Calculated results with some random noise added

approximate HSE06 hybrid DFT gives La on Hf's site next to Si on Hf's site in monoclinic HfO2 [P21/c] (remark: some electrons of La_Hf–Si_Hf(-3) may be the host's own) a transition level (-/3-) above Ev of 5.67 eV.